Estimates, from a fitted model

Columns: ML-estimated coefficient of thermal conductivity [W/(m K)]; ML-estimated Young's modulus [GPa]
MgGeP2 | 21.5 90
Ru4Pr2Sr4O15 | 2.03 150
Cu0.75Ag0.2InTe1.92Ni0.08 | 1.63 48